Compound & Theory & W$_{ad}$ (unrelaxed) [J m-2] \\
\hline
InSe monolayer on an Ag(111) electrode & ML-r2SCAN+rVV10 & 0.6 \\